Estimated by a model fitted to DFT

compound	space group	system	theory	remark	result
alpha-Al2O3	R-3c	N on O's site next to S on O's site	ML-predicted HSE	-	binding energy (positive if they attract) (Fermi level at the valence band's top) -0.88 eV
zinc blende Si$_{0.5}$Ge$_{0.5}$	-	Sn–Cr complex (Sn$_\text{Ge}$–Cr$_\text{i}$), ordered alloy phase	surrogate HSE	-	binding energy (positive if they attract) (Sn_Ge(0) + Cr_i(+1) → Sn_Ge–Cr_i(+1)) 0.12 eV
monoclinic zirconium dioxide	P2$_{1}$/c	diffusion of Zr-site Re via Zr vacancies, q = -1	ML-estimated HSE	-	migration barrier 3.4 eV
ordered Hf$_{0.5}$Zr$_{0.5}$O$_{2}$	Pc	Ca–Ga complex (Ca$_\text{Zr}$–Ga$_\text{O}$), ordered alloy phase	estimated HSE	shallow levels aren't counted	transition level below conduction band (-4/-5) 0.39 eV
ferroelectric orthorhombic hafnia	-	Cr–Cr complex (Cr$_\text{i}$–Cr$_\text{i}$)	surrogate HSE	shallow levels aren't counted	transition level above valence band (+1/0) 3.76 eV
fluorite calcium fluoride	-	Mg–H complex (Mg$_\text{Ca}$–H$_\text{i}$)	surrogate HSE	-	binding energy (positive if they attract) (Mg_Ca(0) + H_i(-1) → Mg_Ca–H_i(-1)) 0.41 eV
c-BN	-	complex of an interstitial Cl atom and a Zn dopant on a B site	estimated HSE	-	binding energy (positive if they attract) (Zn_B(-1) + Cl_i(-1) → Zn_B–Cl_i(-2)) 0.24 eV
InGaZnO$_{4}$ (IGZO)	P2/m	W–Be complex (W$_\text{Zn}$–Be$_\text{i}$), ordered alloy phase	ML-predicted HSE	shallow levels aren't counted	transition level above valence band (+2/+1) 2.84 eV
diamond-cubic Ge	Fd-3m	In on Ge's site next to O on Ge's site	surrogate HSE	shallow levels aren't counted	transition level above valence band (0/-1) 0.57 eV
4H-silicon carbide	P6$_{3}$mc	N–Na complex (N$_\text{C}$–Na$_\text{Si}$)	ML-HSE	-	binding energy (positive if they attract) (N_C(+1) + Na_Si(-3) → N_C–Na_Si(-2)) 2.7 eV
wurtzite gallium nitride	P6$_{3}$mc	In–Cu complex (In$_\text{Ga}$–Cu$_\text{i}$)	ML-predicted HSE	-	binding energy (positive if they attract) (Fermi level at the conduction band's bottom) 0.18 eV
silicon-I	-	La–Co complex (La$_\text{Si}$–Co$_\text{i}$)	ML-HSE	-	binding energy (positive if they attract) (between neutral defects) 1.25 eV
wurtzite AlN	P63mc	B on Al's site next to P on N's site	surrogate HSE	shallow levels aren't counted	transition level above valence band (+1/0) 1.14 eV
sphalerite zinc selenide	-	P–Y complex (P$_\text{Zn}$–Y$_\text{Zn}$)	estimated HSE	-	binding energy (positive if they attract) (between neutral defects) 1.38 eV
hafnon (hafnium silicate)	-	Mg–H complex (Mg$_\text{Si}$–H$_\text{i}$)	ML-predicted HSE	-	binding energy (positive if they attract) (between neutral defects) 5.93 eV
zinc blende cadmium telluride	-	Cr–N complex (Cr$_\text{i}$–N$_\text{i}$)	ML-estimated HSE	-	binding energy (positive if they attract) (Cr_i(+1) + N_i(0) → Cr_i–N_i(+1)) 1.11 eV